CuGa2Se4 in #111 was studied in ML-DFT-HSE06, where its predicted bandgap energy equals 0.0 eV.